Approximate values from a learned model (not simulated directly):

Task: estimate the ML-HSE06 + spin-orbit coupling result for the AlP₀.₄₃₇₅As₀.₅₆₂₅/Ga₀.₃₁₂₅Al₀.₆₈₇₅P interface (substrate: Si(110)) (remark: this method failed a lab check).
Answer: CBM of Al₀.₆₈₇₅Ga₀.₃₁₂₅P relative to AlAs₀.₅₆₂₅P₀.₄₃₇₅ 0.17 eV

Q: What does ML-r2SCAN with HSE06 band edges give for Li_Zn in Zn₄BeS₅ (I4̄m2, #119) (remark: further charges may be stable)?
A: The (0/-1) thermodynamic transition level above the valence band edge is 0.28 eV.

Task: estimate the ML-r2SCAN with HSE06 band edges result for InP(001) with a Ta₃Sb overlayer (remark: this method failed a lab check).
Answer: n-type barrier height 0.42 eV

Q: What does ML-r2SCAN meta-GGA give for Ni₇Ge₈Rh₇ (I4̄m2, #119)?
A: The Drude plasma frequency is 3.01 eV.